Estimated by a model fitted to DFT

At the ML-HSE06 level, a vacant Ga site next to Si occupying one Ga site in wurtzite GaN [P63mc] (remark: shallow levels aren't counted) shows a transition level above valence band (-1/-2) of 1.88 eV. According to ML-predicted HSE06, the C_O-Cu_Hf pair in polar orthorhombic HfO2 (remark: shallow levels aren't counted) has a ε(+4/+3) − E_V of 1.89 eV. According to ML-estimated HSE06, the In-on-Ge substitution next to Li substituting for Ge in rutile GeO2 (remark: shallow levels aren't counted) has a transition level above valence band (+1/0) of 0.46 eV. According to estimated HSE06, a complex of the Re-on-Hf substitution and In substituting for Hf at nearest-neighbour separation in HfSiO4 [I41/amd] (remark: shallow levels aren't counted) has a +1/0 thermodynamic level (from VBM) of 2.79 eV.